HgNi3P2 (Pmc21) by ML-DFT-HSE06 → estimated E$_{gap}$ 0.00 eV